compound  space group  system  functional  remark  transition level above valence band (+1/0) [eV]
SnAl₄O₇  Pmn2₁  fluorine at the oxygen position (F_O)  ML-r2SCAN with HSE06 band edges  further charges may be stable  3.78
C6H5K2NaO7  P-1  Cl on O's site  ML-r2SCAN+rVV10 with HSE06 band edges  further charges may be stable  3.05